Neural-network predictions for materials that may not exist.

compound  space group  theory  result
TaMn₃GaPt  #194  ML-DFT (r2SCAN)  bulk modulus 136 GPa
Hf₂V₄CuN₅  #8  ML-DFT (r2SCAN)  shear modulus 129 GPa